Estimates, from a fitted model

# ML-estimated elastic constant C12 [gigapascals]; ML-estimated formation enthalpy [eV/atom]; ML-estimated melting point T_m [K]; ML-estimated bulk modulus B [gigapascals]; ML-estimated Young modulus [GPa]
rubidium hexafluorotitanate 17.9, -3.44, 849, 24.2, 35.7
LaAg3S3 45.3, -0.97, 1316, 55, 49.3
Ga0.8Ru6.2568Os0.0632W0.88 206, -0.04, 2030, 289, 344
Tl3Nb4Ca5F33 19.6, -3.40, 856, 31.7, 42.8
Y0.1Zr0.9S1.909 32.2, -1.83, 1596, 42.6, 63
Ca2.99Mg0.01Fe1.99Al0.01Si3O12 89, -2.99, 1821, 156, 221
ScPr(BO3)2 111, -3.39, 1882, 141, 159
W3Fe0.56Ru0.44 175, 0.05, 2485, 322, 359
Co2ZrBaGe2C 66, -0.54, 1555, 105, 141
Au4Ni 150, 0.03, 1191, 172, 105
CeLiO2 54, -3.21, 2077, 102, 142
Al3Mg2YbC4 72, -0.37, 1954, 126, 204
Ta0.54Co0.075Fe0.225Al0.16 142, -0.24, 1860, 211, 238
Ba0.1Y0.9Ni2B2C 143, -0.49, 2016, 181, 195
La1.8Sr0.2CuO4 86, -2.91, 1967, 134, 184
PdNbV 151, -0.19, 1748, 204, 183
I1.8Pt0.2 10.2, -0.12, 477, 12.5, 17.7
YbGe2 37.7, -0.61, 1291, 69, 95
RuAg2F6 44.1, -1.63, 812, 42.9, 31.4
YbAsS4 11.9, -0.92, 1104, 33.7, 43.9
Ti0.4Pr0.6B1.97 61, -0.75, 2513, 169, 348
ordered Cs0.5K0.5Cl 7.9, -2.28, 924, 17.1, 21.8
NbCs3Cl8 7.2, -1.98, 830, 11.5, 14.5
holmium monoxide 57, -3.12, 2876, 149, 218
Sr0.95Ca0.05F2 41.5, -4.23, 1641, 71, 88
CuFeS6Sn2 39.8, -0.54, 1044, 56, 67
Ni0.98Au0.02 151, -0.01, 1671, 187, 212
Al1.13Co0.87 96, -0.48, 1559, 155, 240
Sc4Si3 42.8, -0.89, 1913, 97, 149
V2BCO8 22.6, -2.15, 936, 34.4, 55
Mg3Al2Zr3O12 119, -3.51, 2201, 163, 233
Al0.94Sn0.06Pd 123, -0.87, 1769, 155, 157